ML-r2SCAN meta-GGA predicts that CoTa3 (Pm-3n) has a bulk elastic modulus of 215 GPa. ML-r2SCAN meta-GGA gives RhPrS3 (Pnma) (remark: without LO-TO splitting) a highest Γ-point phonon frequency of 362 cm^-1. ML-r2SCAN meta-GGA gives TiP glass (atomic ratio Ti:P = 63:37) (remark: a learned potential made the glass; the modulus is about 15% above a fully relaxed glass's) a Young's modulus E of 162 GPa. ML-HSE06 + SOC predicts that the InxGa1−xAs (x = 0.6875)/In0.0625Al0.9375P0.625Sb0.375 interface, coherently strained to (110)-oriented In0.375Ga0.625As (remark: this method failed a lab check) has a conduction-band edge of In0.0625Al0.9375P0.625Sb0.375 above that of In0.6875Ga0.3125As of 0.67 eV. ML-r²SCAN+rVV10 gives a Tl(0001)/Ti-terminated Ti2SC(0001) (211 MAX type) stack (remark: this method failed a lab check) an interfacial cleavage energy of 2.44 J m⁻². ML-r²SCAN+rVV10 predicts that Ni2Mn3 (Cm) has a predicted band-gap energy of 0.00 eV. ML-r²SCANh gives lithium metaborate (LiBO2) (Pca21) an ε∞ of 2.74. ML-r2SCAN meta-GGA gives HoSc2MgZn4 (R-3m) (remark: 4f levels left out) a predicted band-gap energy of 0.00 eV. ML-r2SCAN meta-GGA gives Cr11Ca3 (Immm) a plasma energy of 1.74 eV. an ML model of the study of a defect (r²SCAN, against HSE06's band edges) gives an interstitial H atom (H_i) in Al2SiO5 (Pnnm) (remark: further charges may be stable) a defect formation enthalpy at mid-gap EF under the growth conditions most favourable to the defect of 1.28 eV. ML-HSE06 hybrid DFT gives CuGe3SbTe (P3m1) a predicted band-gap energy of 0.00 eV. ML-r²SCAN+rVV10 predicts that tetragonal BaMoO4(001) covered by cubic SiC2N4(111), coincidence cell 2 (remark: this method failed a lab check) has a work of separation (WoS) of 0.98 J m⁻². ML-r2SCAN meta-GGA gives Hf6Ga2B (P-62m) a plasma energy of 3.67 eV. ML-r2SCAN meta-GGA gives a (100) slab of MnCoS2 (P-4m2) a work function Φ of 5.15 eV. ML-r2SCAN meta-GGA gives amorphous Si25.05Ta8.58Ti0.69O51.24N14.45 (remark: a learned potential made the glass) a predicted bandgap energy with band tails included of 2.51 eV. ML-r2SCAN meta-GGA gives a MnZr gate electrode on a-ZrO2, with 7 interfacial O atoms per nm² (remark: a learned potential made the glass; this method failed a lab check) an EWF of 3.67 eV.